# A fitted model's guesses for real and hypothetical materials

| formula | symmetry | system | theory | remark | result |
|---|---|---|---|---|---|
| amorphous Si70Te19Zr11 oxynitride with 35% N | - | - | ML-r²SCAN | a learned potential made the glass | static relative permittivity εr 8.7 |
| LaNiB5O10 | P-1 | - | ML-HSE06 | - | predicted electronic band gap 5.49 eV |
| Ag2ZnGa6 intermetallic | C2/m | (1 1 -2) slab | ML-RPBE | - | RPBE adsorption energy of H 0.38 eV |
| strontium magnesium silicide (Sr3Mg4Si4) | Immm | (1 2 1) slab | ML-r²SCAN | - | E_surf 0.81 J/m² |
| Na4CdTeO6 | C2 | - | ML-r²SCAN | - | predicted electronic band gap 2.58 eV |
| Li2HgSiSe4 | C2/m | - | ML-HSE06+D3 | - | predicted electronic band gap 2.43 eV |
| β-Al1.25In0.25Ga0.5O3/β-Al0.25In0.5Ga1.25O3 on β-Ga2O3(−201) | - | - | an ML model of a dielectric-dependent hybrid + SOC | this method failed a lab check | band offset VBM(β-Al1.25In0.25Ga0.5O3) − VBM(β-Al0.25In0.5Ga1.25O3) -0.52 eV |
| YMg3Pd4GeSb3 | P-43m | - | ML-r²SCAN+rVV10 | - | G 32.5 GPa |
| amorphous 27.2Al2O3·38.1MgO·25.9SiO2·8.8La2O3 | - | - | ML-r²SCAN | a learned potential made the glass | ΔEf -3.13 eV/atom |
| lithium iron fluoride (LiFe2F7) | P-1 | - | ML-r²SCAN+U+rVV10 | - | E_form -2.68 eV/atom |
| Ce2Ti12P7 | P-6 | (11-20) surface | ML-r²SCAN | - | E_surf 1.80 J/m² |
| InGa11Sn3Ir9 | C2/m | - | ML-r²SCAN | - | E_form -0.36 eV/atom |
| cesium zinc indium silicide (Cs4Zn2InSi2) | P4/nmm | - | ML-r²SCAN | - | E_form -0.14 eV/atom |
| amorphous Si57B26Cu17 oxide | - | - | ML-r²SCAN+rVV10 | a learned potential made the glass | mass density (ρ) 2.46 g/cm^3 |
| tetragonal hafnium oxide (100)/iron monostannide (0001) | - | - | ML-r²SCAN+rVV10 | this method failed a lab check | work of interfacial separation 1.52 J/m² |
| phosphorene monolayer/Td-WTe2 interface | - | - | ML-r²SCAN+rVV10 | - | unrelaxed W_sep 0.30 J/m² |